Learned estimates of DFT results for known or invented materials (not first-principles results).

crystal	space group	functional	hole polaron binding energy [meV]
Cu2HfLa2SiS8	P21, No. 4	ML-r2SCAN	59
Ga7AlP8	F-43m	ML-r2SCAN+rVV10 and r2SCAN	11.8
ordered Al1.5In0.5S3	R3m, No. 160	ML-r2SCAN+rVV10 and r2SCAN	90
MgCd2As2	P-3m1	ML-r2SCAN	16.5
InSc2SbO7	Imma, No. 74	ML-r2SCAN	231
AlGaZnC4	I-4, No. 82	ML-r2SCAN	50
TaZn2N3	Cmc21, No. 36	ML-r2SCAN	107
In2GeTe	I-42d, No. 122	ML-r2SCAN+rVV10 and r2SCAN	3.9
Ta2Zr3Ba3As4O24	F222, No. 22	ML-r2SCAN	400
VNd2RbO6	C2/m, No. 12	ML-r2SCAN	313
CaCu2SiSe4	I-42m, No. 121	ML-r2SCAN	24.9
Cr2RaS4	P-1, No. 2	ML-r2SCAN+rVV10 and r2SCAN	56
BiInAl2S6	C2/c	ML-r2SCAN+rVV10 and r2SCAN	74
LiSr3NbO6	R-3c	ML-r2SCAN	366
CeMgCu3Se4	P-43m, No. 215	ML-r2SCAN	30
Au3Rh3Sn8Ta6	I-43d, No. 220	ML-r2SCAN+rVV10 and r2SCAN	5.9